These notes report only estimates from a machine-learned model of what the named methods would give, not calculations or measurements. Some random noise has been added.

For the complex formed by Li at an interstitial site and Be-site vanadium in bromellite (BeO), the estimated DFT-HSE06 association energy (positive means attraction) for neutral defects is 1.09 eV.
At the estimated r2SCAN+rVV10 level, the work of separation for CeO2(111) coated with In(101), with 4.5 atoms of boron per square nanometre at the boundary (remark: this method failed a lab check: a work of adhesion's change between two substrates) is 1.0 J/m^2.
The estimated DFT-HSE06 number for the capture energy (drop in energy on adding one neutral interstitial to the neutral cluster) of a complex of one vacancy and four Bi on adjoining lattice sites in diamond-cubic Ge (Fd-3m) with a single niobium interstitial attached is 0.9 eV.
For the TiAl(101)/baddeleyite-type HfO2(-111) interface with 13.7 atoms/nm² of sulfur (remark: this method failed a lab check: a work of adhesion's change between two substrates), the estimated r2SCAN+rVV10 interfacial work of separation (both surfaces relaxed, impurity retained by the one that binds it more strongly) is 0.49 J/m^2.
Note on an interstitial Cr atom next to Cd at a substitutional site in α-germanium: pair binding energy for neutral pair from neutral constituents (positive means attraction) with estimated DFT-HSE06 is about 1.7 eV.
Estimated work of separation (relaxed separated slabs minus the joined interface, per unit area, with the impurity on its preferred side) for an overlayer of Co(0001) on tetragonal zirconia-type HfO2(001) with 0.54 ML of manganese at the buried interface (remark: not checked against measurements) (estimated DFT-r2SCAN): 1.8 J/m^2.
